Estimates, from a fitted model

OK so Bi2Te1.8384Se1.1306I0.002Cl0.008 (R-3m) has an ML-estimated cell parameter c of 43.44 Å.